# Estimates from a network trained on simulations for known or invented materials (not simulated directly)

Q: What does ML-r²SCAN+rVV10 give for fcc silver (111) grown on tetragonal Ga2AsP (112) [zincblende (110)] (remark: this method failed a lab check)?
A: The separation work is 1.20 J/m2.

Q: What does ML-DFT-r2SCAN give for ScTi2N(021) (Cmmm, no. 65)?
A: The E_surf is 1.93 J/m2.

Task: estimate the ML-DFT-r2SCAN result for MgGa2GeO6 (R3).
Answer: formation energy per atom -2.20 eV per atom

Q: What does ML-HSE06 with spin–orbit coupling give for the junction between cadmium telluride and Hg0.5625Mg0.4375Te grown on CdSe0.5625Te0.4375(110) (remark: this method failed a lab check)?
A: The conduction band offset Ec(Hg0.5625Mg0.4375Te) − Ec(CdTe) is -0.29 eV.